Estimates, from a fitted model

Columns: ML-estimated band gap [electron volts]; ML-estimated Debye temperature θ_D [K]; ML-estimated room-temperature thermal conductivity [W m⁻¹ K⁻¹]; ML-estimated fusion temperature [kelvins]
In2 Se1 Te1 | 0.78, 163, 1.93, 975
BiEuLi2Se4 (I-42m) | 1.1, 204, 0.98, 1205
Ge1 In2 Li2 S9 Y2 | 2.9, 289, 1.35, 1259
Cd1 Ge1 Li2 Te4 (I-42m, No. 121) | 1.1, 176, 1.62, 889
TbNdS3 | 2.2, 290, 1.46, 1905
Nd4RhBiS9 | 1.2, 271, 0.81, 1595
Cu1 I3 K1 | 1.6, 116, 0.460, 632
KCu2BiS4 | 1.2, 225, 1.02, 889
LuAg(AsSe3)2 | 1.3, 183, 0.81, 937
Cl6 I1 Ta3 | 1.3, 168, 1.55, 983
AlBa$_{0.3}$NaS$_{3}$Sr$_{0.7}$ | 4.0, 295, 1.14, 1335
As2 Cr1 Li1 S6 | 1.4, 265, 1.44, 884
Cr$_{0.01}$O$_{2}$SSc$_{1.99}$ | 3.8, 573, 8.6, 2258
K2CdGe3Se8 | 2.3, 171, 0.68, 856
Rb2 S2 Zn1 (Ibam, No. 72) | 4.0, 202, 1.25, 1132
Ag1 Nb3 S12 Se2 | 1.4, 236, 1.73, 962
Ge$_{0.14}$TePb$_{0.86}$ | 0.30, 171, 1.29, 1085
K$_{3}$AsP$_{2}$Se$_{7.7}$S$_{3.3}$ | 2.1, 170, 0.75, 672
HoV2BiO8 | 2.6, 353, 2.24, 1569
Nb2Cs3CuS12 (P21/c) | 1.7, 183, 0.94, 971
Hf1 O5 Y2 | 5.4, 453, 5.3, 2705
O1 S2 Sb1 Tb1 | 1.3, 252, 1.94, 1349
NiW0.7Mo0.3O4 | 2.4, 436, 3.40, 1637
Ca0.03Bi1.97Se3 | 0.37, 178, 1.08, 997